Surrogate-model predictions

We ran ML-HSE06 on the As_O-Zr_Hf pair in ferroelectric orthorhombic HfO2 (remark: shallow levels aren't counted) and found that its +5/+3 ionization level above the VBM is 1.67 eV.

When Nb on Zr's site next to Nb on Zr's site in monoclinic ZrO2 is calculated with ML-predicted HSE06 (remark: shallow levels aren't counted), the 0/-1 charge-state transition energy above the VBM is 4.4 eV.

We ran surrogate HSE06 on an extra, interstitial Co atom next to interstitial H in α-Al2O3 (remark: shallow levels aren't counted) and found that its thermodynamic charge transition level (0/-1) from the valence band is 7.36 eV.